Crystal & Space group & System & Theory & Work function [eV] \\
\hline
Ba2RhAg & R3m & (10-11) face & ML-r²SCAN & 2.3 \\